ML-r²SCAN+rVV10 with HSE06 band edges predicts that Se on I's site in ReI3 (space group P21/m) (remark: further charges may be stable) has a transition level above valence band (+1/0) of 0.12 eV.
ML-DFT-HSE06 gives the point defect C_N in 3C-aluminum nitride (remark: further charges may be stable) a transition level above valence band (+1/0) of 0.90 eV.
ML-DD-RSH-CAM gives the point defect Sb_Ge in gamma-Sr2GeSe4 (remark: further charges may be stable) a transition level above valence band (+1/0) of 2.30 eV.
ML-DFT-HSE06 gives the point defect N_O in monoclinic K3BiO4 (space group #13) (remark: further charges may be stable) a transition level above valence band (+1/0) of 1.43 eV.
ML-DFT-HSE06 gives the point defect v_Ho in monoclinic PrHo3S6 (space group #11) (remark: further charges may be stable; 4f levels left out) a transition level above valence band (+1/0) of 0.53 eV.
ML-DD-RSH-CAM predicts that the point defect Si_Ga in rhombohedral CdGaPS (space group #160) (remark: further charges may be stable) has a transition level above valence band (+1/0) of 2.41 eV.
ML-DFT-HSE06 predicts that the point defect Pd_Te in triclinic Pb7Bi4Te13 (space group #2) (remark: further charges may be stable) has a transition level above valence band (+1/0) of 0.21 eV.
ML-DFT-HSE06 predicts that the point defect H_i in cubic mercuric sulfide (space group #216) (remark: further charges may be stable) has a transition level above valence band (+1/0) of 0.39 eV.
ML-r²SCAN+rVV10 with HSE06 band edges predicts that the point defect H_i in orthorhombic LiGa3P2Se2 (space group #42) (remark: further charges may be stable) has a transition level above valence band (+1/0) of 1.48 eV.
ML-r²SCAN+rVV10 with HSE06 band edges gives the point defect Ca_Ag in monoclinic Ag2SiS3 (space group #14) (remark: further charges may be stable) a transition level above valence band (+1/0) of 2.48 eV.
ML-r²SCAN with HSE06 band edges gives the point defect Al_Zn in monoclinic zinc pyrovanadate (space group #15) (remark: further charges may be stable) a transition level above valence band (+1/0) of 3.12 eV.
ML-DFT-HSE06 predicts that the point defect Sn_In in rhombohedral CdIn4P4Se (space group #160) (remark: further charges may be stable) has a transition level above valence band (+1/0) of 1.26 eV.